Machine-learning estimates, not calculations

[estimated r2SCAN+rVV10] P4/mmm MnIr(110) on Pnma Ni2Ge(100): ideal work of separation = 3.85 J/m2
[estimated r2SCAN+rVV10] orthorhombic perovskite-structured YAlO3(010)–Os(0001) interface (remark: this method failed a lab check: a work of adhesion's change between two substrates): ideal work of separation = 2.16 J/m2